Properties predicted by machine learning for materials that may not exist:

With ML-r2SCAN+rVV10, we obtain for SrBi₂Ni₂O₄Te₂ (space group No. 139) an ε_2^inter(2 eV) of 3.94. Calculations on CaRh₂Cu (space group No. 225) with ML-r2SCAN yield an ε_2^inter(2 eV) of 16.2.